compound & theory & remark & rigid work of separation [J/m^2] \\
\hline
NiBe on amorphous SiO2 & ML-r2SCAN meta-GGA & a learned potential made the glass & 1.3 \\